# Approximate values from a learned model for real and hypothetical materials (not first-principles results)

Within ML-r2SCAN, Na<sub>2</sub>PtSe<sub>2</sub> in Cmc2<sub>1</sub> is found to have a phonon cut-off frequency ν<sub>max</sub> of 242 cm^-1. Within ML-r2SCAN, Mn<sub>7</sub>Cu<sub>3</sub>Se<sub>10</sub>S<sub>2</sub> in I4/m is found to have a phonon cut-off frequency ν<sub>max</sub> of 298 cm^-1. Within ML-r2SCAN, RbBe<sub>2</sub>(BO<sub>3</sub>)F<sub>2</sub> in P-1 is found to have a phonon cut-off frequency ν<sub>max</sub> of 1437 cm^-1. Within ML-r2SCAN+rVV10, Ba<sub>3</sub>BeS<sub>4</sub> in C2 is found to have a phonon cut-off frequency ν<sub>max</sub> of 555 cm^-1. Within ML-r2SCAN+U, NiZr(PO4)2 in I-4m2 is found to have a phonon cut-off frequency ν<sub>max</sub> of 1207 cm^-1. Within ML-r2SCAN, Ti<sub>6</sub>C<sub>3</sub>N<sub>2</sub> in C2/m is found to have a phonon cut-off frequency ν<sub>max</sub> of 741 cm^-1. AgBiSe<sub>2</sub> in Pmn2<sub>1</sub> was studied in ML-r2SCAN+rVV10, where its phonon cut-off frequency ν<sub>max</sub> equals 188 cm^-1. BaHo<sub>2</sub>PtO<sub>5</sub> in Pnma was studied in ML-r2SCAN, where its phonon cut-off frequency ν<sub>max</sub> equals 707 cm^-1.